{"formula": "amorphous Si0.72Ba0.28OxNy (N/(N+O) = 0.53)", "xc": "ML-r²SCAN+rVV10", "remark": "a learned potential made the glass", "Young's modulus [GPa]": 92}
{"formula": "amorphous Nb0.9Y0.1O2.4", "xc": "ML-r²SCAN+rVV10", "remark": "a learned potential made the glass", "Young's modulus [GPa]": 69}
{"formula": "amorphous P2O5-Al2O3-La2O3 (27 mol% Al2O3 and 13 mol% La2O3, balance P2O5)", "xc": "ML-r²SCAN+rVV10", "remark": "a learned potential made the glass", "Young's modulus [GPa]": 61}
{"formula": "amorphous Si21Ta17Se47Te15", "xc": "ML-r²SCAN+rVV10", "remark": "a learned potential made the glass", "Young's modulus [GPa]": 24.1}
{"formula": "amorphous B22Fe62P16", "xc": "ML-r2SCAN", "remark": "a learned potential made the glass; the modulus is about 15% above a fully relaxed glass's", "Young's modulus [GPa]": 179}
{"formula": "amorphous Si32Te40Se17S11", "xc": "ML-r²SCAN+rVV10", "remark": "a learned potential made the glass", "Young's modulus [GPa]": 14.7}
{"formula": "amorphous Ga9Ge26Si27Te38", "xc": "ML-r²SCAN+rVV10", "remark": "a learned potential made the glass", "Young's modulus [GPa]": 43.7}
{"formula": "amorphous Ga25Ge19Te56", "xc": "ML-r²SCAN+rVV10", "remark": "a learned potential made the glass", "Young's modulus [GPa]": 28.5}